Surrogate-model predictions for possibly hypothetical materials (not simulated directly):

Crystal	Functional	Remark	Result
amorphous In<sub>0.1</sub>Ge<sub>0.18</sub>Te<sub>0.72</sub>	ML-r2SCAN with HSE06's shift	a learned potential made the glass; this method failed a lab check	estimated Tauc-plot optical bandgap 0.61 eV
amorphous Ge22Sb34Te33S11	ML-r2SCAN+D3	a learned potential made the glass	estimated energy gap excluding band tails 1.03 eV